Estimates for ideal, clean interfaces

Compound	Theory	Remark	Work of separation (WoS) [J m⁻²]
film of IrGe(001) [Pnma] on Na3AgO2(001) [Ibam]	ML-estimated r2SCAN+rVV10	this method failed a lab check: work of separation	0.97
film of ScAs(100) [Fm-3m] on Zr5Al3C(10-10) [P6_3/mcm]	ML-estimated r2SCAN+rVV10	-	2.02
P42/nmc ZrO2(101) on R-3m Bi2Se3(0001)	ML-estimated r2SCAN+rVV10	-	0.27
film of AlF3(10-14) [R-3c] on Ca3BiN(110) [Pm-3m]	ML-estimated r2SCAN+rVV10	-	0.96
film of Li(110) [Im-3m] on Gd2BiO2(001) [I4/mmm]	ML-estimated r2SCAN+rVV10	-	1.89
film of Pt2Te3(0001) [R-3m] on LaPb3(111) [Pm-3m]	ML-estimated r2SCAN+rVV10	-	0.81
P63/mmc Ti2AlN(0001) on F-43m ScNiBi(100)	ML-estimated r2SCAN+rVV10	this method failed a lab check: work of separation	2.95
Cmcm CaAg(001) on Immm Rb2PtS2(011)	ML-estimated r2SCAN+rVV10	this method failed a lab check: work of separation	0.58
film of Cu(100) [Fm-3m] on Y3Ge4(001) [Cmcm]	ML-estimated r2SCAN+rVV10	-	2.26
film of Cu2SnTe3(101) [Imm2] on NiTe2(0001) [P-3m1]	ML-estimated r2SCAN+rVV10	-	0.54
P63/mmc NiAs(10-11) on F-43m BeS(111)A	ML-estimated r2SCAN+rVV10	this method failed a lab check: work of separation	1.19
film of Fe4N(100) [Pm-3m] on CaO(100) [Fm-3m]	ML-estimated r2SCAN+rVV10	this method failed a lab check: work of separation	1.53